Surrogate-model predictions

| crystal | system | method | remark | +1/0 charge-state transition energy above the VBM [eV] |
|---|---|---|---|---|
| zinc-blende SiC | substitutional Ag on the Si site and Hf at a site normally held by Si side by side | ML-predicted HSE06 | shallow levels aren't counted | 0.15 |